{"compound": "Pnma MoO3(100) on R-3m RbLuO2(0001)", "method": "ML-r2SCAN+rVV10", "remark": "this method failed a lab check", "work of separation [J/m²]": 0.71}
{"compound": "cubic TaRuSb (110)/hexagonal TiB2 (10-12) stack", "method": "ML-r2SCAN+rVV10", "remark": "this method failed a lab check", "work of separation [J/m²]": 3.72}
{"compound": "Pm-3m YB6(110) on Pm-3m PbTiO3(100)", "method": "ML-r2SCAN+rVV10", "remark": "this method failed a lab check", "work of separation [J/m²]": 2.19}
{"compound": "hexagonal Mg (0001)/hexagonal InGaO3 (11-20) stack", "method": "ML-r2SCAN+rVV10", "remark": "this method failed a lab check", "work of separation [J/m²]": 2.08}
{"compound": "cubic NaBr (100)/tetragonal InGaAs2 (100) [zincblende (110)] stack", "method": "ML-r2SCAN+rVV10", "remark": "this method failed a lab check", "work of separation [J/m²]": 0.28}
{"compound": "orthorhombic Ni2Si (001)/orthorhombic Ta3N5 (110) stack", "method": "ML-r2SCAN+rVV10", "remark": "this method failed a lab check", "work of separation [J/m²]": 2.27}
{"compound": "tetragonal TaO2 (100)/monoclinic HfZrO4 (001) [ferroelectric hafnia (100)] stack", "method": "ML-r2SCAN+rVV10", "remark": "this method failed a lab check", "work of separation [J/m²]": 2.54}
{"compound": "cubic CaS (100)/TaN (10-11) (P-6m2) stack", "method": "ML-r2SCAN+rVV10", "remark": "this method failed a lab check", "work of separation [J/m²]": 1.89}
{"compound": "hexagonal GaN (10-10)/trigonal MgI2 (0001) stack", "method": "ML-r2SCAN+rVV10", "remark": "this method failed a lab check", "work of separation [J/m²]": 0.32}
{"compound": "rhombohedral Ni3Se2 (10-11)/rhombohedral InGaZnO4 (11-20) stack", "method": "ML-r2SCAN+rVV10", "remark": "this method failed a lab check", "work of separation [J/m²]": 0.77}
{"compound": "hexagonal BN (0001)/orthorhombic Ba2PdF6 (100) stack", "method": "ML-r2SCAN+rVV10", "remark": "this method failed a lab check", "work of separation [J/m²]": 0.30}
{"compound": "trigonal CaMg2Bi2 (0001)/trigonal La2O3 (0001) stack", "method": "ML-r2SCAN+rVV10", "remark": "this method failed a lab check", "work of separation [J/m²]": 0.93}
{"compound": "cubic Ag (100)/tetragonal Rb2HgO2 (001) stack, coincidence cell 2", "method": "ML-r2SCAN+rVV10", "remark": "this method failed a lab check", "work of separation [J/m²]": 0.30}
{"compound": "P63/mmc Zr2InN(0001) on Fd-3m CoCr2O4(111)", "method": "ML-r2SCAN+rVV10", "remark": "this method failed a lab check", "work of separation [J/m²]": 3.30}
{"compound": "orthorhombic HfTe5 (010)/cubic Cu (111) stack, coincidence cell 3", "method": "ML-r2SCAN+rVV10", "remark": "this method failed a lab check", "work of separation [J/m²]": 0.96}
{"compound": "cubic CsF (110)/cubic AlSb (111)B stack", "method": "ML-r2SCAN+rVV10", "remark": "this method failed a lab check", "work of separation [J/m²]": 0.86}